Output of a DFT surrogate for possibly hypothetical materials (not calculations).

ML-r2SCAN+rVV10 run on BaAg2O3F3 (P-1), (201) surface finished: occupied surface-state level above the bulk VBM = 0.179 eV
ML-r²SCAN run on trigonal lead borophosphate (P31, no. 144) finished: 13 component of the elastic stiffness tensor in Voigt notation = 58 GPa